Approximate values from a learned model for known or invented materials (not first-principles results).

Q: What does ML-HSE06+SOC give for the junction between In$_{0.25}$Ga$_{0.75}$As$_{0.25}$P$_{0.75}$ and ZnSe, pseudomorphic on Al$_{0.875}$Ga$_{0.125}$As(001) (remark: this method failed a lab check)?
A: The valence band discontinuity ΔE$_{v}$ (positive if higher in In$_{0.25}$Ga$_{0.75}$As$_{0.25}$P$_{0.75}$) is 0.6 eV.

Task: estimate the ML-r2SCAN result for trigonal Bi$_{6}$Ba$_{5}$O$_{18}$ in P321, trigonal.
Answer: shear modulus 59 GPa

Q: What does ML-r2SCAN give for GaSbTe in Pbam?
A: The electronic dielectric constant is 11.

Q: What does ML-r2SCAN give for Y3Mg3AuPtCu in P-6?
A: The shear modulus is 24 GPa.

Task: estimate the ML-r2SCAN result for the (010) facet of orthorhombic SrNaP in Cmmm, orthorhombic.
Answer: γ$_{surf}$ 0.6 J/m2

Task: estimate the ML-r2SCAN+rVV10 result for Ta$_{0.53}$Ti$_{0.29}$W$_{0.18}$O$_{2.445}$ glass (remark: a learned potential made the glass).
Answer: mass density 6.3 g/cc

Q: What does ML-r2SCAN give for tetragonal MoLuO$_{4}$F in I-42m, tetragonal?
A: The heat of formation is -3.0 eV/atom.

Task: estimate the ML-r2SCAN with HSE06 band edges result for a HfN contact on H-terminated diamond(110) (remark: this method failed a lab check).
Answer: φ$_{Bn}$ 4.6 eV